ML estimates for materials that may not exist (not simulated directly):

ML-r²SCAN with hybrid band edges run on AlGaAs₂–P₂O₅ interface (remark: a learned potential made the glass; this method failed a lab check) finished: CBM of P₂O₅ relative to AlGaAs₂ = 3.02 eV
ML-r²SCAN with hybrid band edges run on InGaP₂–Zr₀.₂Si₀.₈O₂ interface (remark: a learned potential made the glass; this method failed a lab check) finished: CBM of Si₀.₈Zr₀.₂O₂ relative to InGaP₂ = 3.37 eV
ML-r²SCAN with hybrid band edges run on InGaAs₂–Y₀.₇Al₀.₃O₁.₀₉N₀.₂₇ interface (remark: a learned potential made the glass; this method failed a lab check) finished: CBM of Y₀.₇Al₀.₃O₁.₀₉N₀.₂₇ relative to InGaAs₂ = 2.41 eV
ML-r²SCAN with hybrid band edges run on monolayer WSe₂–La₀.₉Ca₀.₁O₁.₂₄N₀.₁₄ interface (remark: a learned potential made the glass; this method failed a lab check) finished: CBM of La₀.₉Ca₀.₁O₁.₂₄N₀.₁₄ relative to WSe₂ = 2.55 eV
ML-r²SCAN with hybrid band edges run on Ga₂AsP–Ga₀.₈Sc₀.₂O₁.₅ interface (remark: a learned potential made the glass; this method failed a lab check) finished: CBM of Ga₀.₈Sc₀.₂O₁.₅ relative to Ga₂AsP = -0.01 eV
ML-r²SCAN with hybrid band edges run on SiGe₃–BLuO₃ interface (remark: a learned potential made the glass; this method failed a lab check) finished: CBM of BLuO₃ relative to SiGe₃ = 3.18 eV
ML-r²SCAN with hybrid band edges run on GaN–Sc₀.₉Hf₀.₁O₁.₅₅ interface (remark: a learned potential made the glass; this method failed a lab check) finished: CBM of Sc₀.₉Hf₀.₁O₁.₅₅ relative to GaN = 1.70 eV
ML-r²SCAN with hybrid band edges run on amorphous LuPrO3 on AlGaAs2 (remark: a learned potential made the glass; this method failed a lab check; 4f levels left out) finished: CBM of LuPrO₃ relative to AlGaAs₂ = 1.20 eV
ML-r²SCAN with hybrid band edges run on GaP–Zr₀.₆Ca₀.₄O₁.₆ interface (remark: a learned potential made the glass; this method failed a lab check) finished: CBM of Zr₀.₆Ca₀.₄O₁.₆ relative to GaP = 1.24 eV
ML-r²SCAN with hybrid band edges run on GaN–Nb₀.₆Si₀.₄S₂.₃ interface (remark: a learned potential made the glass; this method failed a lab check) finished: CBM of Nb₀.₆Si₀.₄S₂.₃ relative to GaN = 1.14 eV
ML-r²SCAN with hybrid band edges run on 4H-SiC–SiZnO₃ interface (remark: a learned potential made the glass; this method failed a lab check) finished: CBM of SiZnO₃ relative to 4H-SiC = 0.48 eV
ML-r²SCAN with hybrid band edges run on 4H-SiC–Be₀.₇Nb₀.₃O₁.₄₅ interface (remark: a learned potential made the glass; this method failed a lab check) finished: CBM of Be₀.₇Nb₀.₃O₁.₄₅ relative to 4H-SiC = 0.17 eV
ML-r²SCAN with hybrid band edges run on GaN–Al₀.₅B₀.₅O₀.₆N₀.₆ interface (remark: a learned potential made the glass; this method failed a lab check) finished: CBM of Al₀.₅B₀.₅O₀.₆N₀.₆ relative to GaN = 2.91 eV
ML-r²SCAN with hybrid band edges run on 4H-SiC–Sr₀.₃Be₀.₇O interface (remark: a learned potential made the glass; this method failed a lab check) finished: CBM of Be₀.₇Sr₀.₃O₁ relative to 4H-SiC = 0.84 eV
ML-r²SCAN with hybrid band edges run on monolayer MoS₂–PN₀.₂₇O₁.₀₉ interface (remark: a learned potential made the glass; this method failed a lab check) finished: CBM of P₁O₁.₀₉N₀.₂₇ relative to MoS₂ = 2.96 eV
ML-r²SCAN with hybrid band edges run on GaN–Lu₀.₉Ga₀.₁O₁.₅ interface (remark: a learned potential made the glass; this method failed a lab check) finished: CBM of Lu₀.₉Ga₀.₁O₁.₅ relative to GaN = 1.22 eV
ML-r²SCAN with hybrid band edges run on GaN–Nb₀.₈Si₀.₂O₁.₁₆N₀.₂₉ interface (remark: a learned potential made the glass; this method failed a lab check) finished: CBM of Nb₀.₈Si₀.₂O₁.₁₆N₀.₂₉ relative to GaN = 0.48 eV
ML-r²SCAN with hybrid band edges run on AlGaAs₂–Zr₀.₄Si₀.₆O₂ interface (remark: a learned potential made the glass; this method failed a lab check) finished: CBM of Si₀.₆Zr₀.₄O₂ relative to AlGaAs₂ = 1.80 eV
ML-r²SCAN with hybrid band edges run on SiGe₃–Y₀.₉Ge₀.₁O₁.₅₅ interface (remark: a learned potential made the glass; this method failed a lab check) finished: CBM of Y₀.₉Ge₀.₁O₁.₅₅ relative to SiGe₃ = 2.15 eV
ML-r²SCAN with hybrid band edges run on amorphous BaSiO3 on 4H-SiC (remark: a learned potential made the glass; this method failed a lab check) finished: CBM of BaSiO₃ relative to 4H-SiC = 1.41 eV
ML-r²SCAN with hybrid band edges run on amorphous Si0.9Al0.1O1.95 on monolayer MoTe2 (remark: a learned potential made the glass; this method failed a lab check) finished: CBM of Si₀.₉Al₀.₁O₁.₉₅ relative to MoTe₂ = 2.33 eV
ML-r²SCAN with hybrid band edges run on amorphous Ca0.7Y0.3O1.15 on 4H-SiC (remark: a learned potential made the glass; this method failed a lab check) finished: CBM of Ca₀.₇Y₀.₃O₁.₁₅ relative to 4H-SiC = -0.50 eV
ML-r²SCAN with hybrid band edges run on Si–Al₀.₉Zn₀.₁O₁.₄₅ interface (remark: a learned potential made the glass; this method failed a lab check) finished: CBM of Al₀.₉Zn₀.₁O₁.₄₅ relative to Si = 1.27 eV
ML-r²SCAN with hybrid band edges run on monolayer MoS₂–Mg₀.₈Sc₀.₂O₀.₉₄N₀.₁ interface (remark: a learned potential made the glass; this method failed a lab check) finished: CBM of Mg₀.₈Sc₀.₂O₀.₉₄N₀.₁ relative to MoS₂ = 2.81 eV
ML-r²SCAN with hybrid band edges run on amorphous YNbO4 on Si3Ge (remark: a learned potential made the glass; this method failed a lab check) finished: CBM of YNbO₄ relative to Si₃Ge = 0.89 eV
ML-r²SCAN with hybrid band edges run on GaAs–Si₀.₇Lu₀.₃O₁.₁₃N₀.₄₈ interface (remark: a learned potential made the glass; this method failed a lab check) finished: CBM of Si₀.₇Lu₀.₃O₁.₁₃N₀.₄₈ relative to GaAs = 2.70 eV
ML-r²SCAN with hybrid band edges run on monolayer MoS₂–La₀.₈Ba₀.₂O₁.₄ interface (remark: a learned potential made the glass; this method failed a lab check) finished: CBM of La₀.₈Ba₀.₂O₁.₄ relative to MoS₂ = 3.60 eV
ML-r²SCAN with hybrid band edges run on GaN–Sn₀.₁Ti₀.₉O₂ interface (remark: a learned potential made the glass; this method failed a lab check) finished: CBM of Ti₀.₉Sn₀.₁O₂ relative to GaN = 0.52 eV
ML-r²SCAN with hybrid band edges run on AlGaAs₂–Ga₀.₈Ti₀.₂O₁.₁₆N₀.₂₉ interface (remark: a learned potential made the glass; this method failed a lab check) finished: CBM of Ga₀.₈Ti₀.₂O₁.₁₆N₀.₂₉ relative to AlGaAs₂ = -0.23 eV
ML-r²SCAN with hybrid band edges run on amorphous Sn0.7Ge0.3O2 on 4H-SiC (remark: a learned potential made the glass; this method failed a lab check) finished: CBM of Sn₀.₇Ge₀.₃O₂ relative to 4H-SiC = -1.71 eV
ML-r²SCAN with hybrid band edges run on amorphous P0.9Ga0.1O2.4 on InGaAs2 (remark: a learned potential made the glass; this method failed a lab check) finished: CBM of P₀.₉Ga₀.₁O₂.₄ relative to InGaAs₂ = 4.74 eV
ML-r²SCAN with hybrid band edges run on amorphous Au0.6Si0.4O1.7 on Ge (remark: a learned potential made the glass; this method failed a lab check) finished: CBM of Au₀.₆Si₀.₄O₁.₇ relative to Ge = 1.54 eV